Estimated by a model fitted to DFT

Within ML-r2SCAN+rVV10, Sc-terminated ScB<sub>2</sub>(0001) with an AgMg(110) overlayer (remark: this method has passed no lab check, and failed one on pairs that react) is found to have a reversible work per unit area to separate the interface into two free surfaces of 2.3 J m⁻². a ScAl<sub>3</sub>(110) [Pm-3m]/CsF(100) [Fm-3m] junction was studied in ML-r2SCAN+rVV10 (remark: this method failed a lab check: work of separation), where its work per unit area to separate the interface into two free surfaces equals 0.7 J m⁻². Within ML-r2SCAN+rVV10, Nb<sub>2</sub>C(0001) with an AgMg(110) overlayer (remark: this method has passed no lab check, and failed one on pairs that react) is found to have a reversible work per unit area to separate the interface into two free surfaces of 3.2 J m⁻². an YSF(0001) [P6<sub>3</sub>/mmc]/AlAs(111)A [F-43m] junction was studied in ML-r2SCAN+rVV10, where its work per unit area to separate the interface into two free surfaces equals 1.2 J m⁻². a Ba<sub>2</sub>ZnSb<sub>2</sub>(011) [Ibam]/Ga<sub>2</sub>O<sub>3</sub>(10-11) [R-3c] junction was studied in ML-r2SCAN+rVV10, where its work per unit area to separate the interface into two free surfaces equals 1.4 J m⁻². a BaSnO<sub>3</sub>(100) [Pm-3m]/PdP<sub>2</sub>O<sub>6</sub>(010) [Pmna] junction was studied in ML-r2SCAN+rVV10, where its work per unit area to separate the interface into two free surfaces equals 0.8 J m⁻². Within ML-r2SCAN+rVV10, Pm-3m YZn(100) on I-43d Y2C3(100) is found to have a work per unit area to separate the interface into two free surfaces of 2.4 J m⁻². a CdP<sub>2</sub>(100) [Pna2<sub>1</sub>]/AlInN<sub>2</sub>(010) [Pmc2<sub>1</sub>] [wurtzite (10-10)] junction was studied in ML-r2SCAN+rVV10, where its work per unit area to separate the interface into two free surfaces equals 1.7 J m⁻².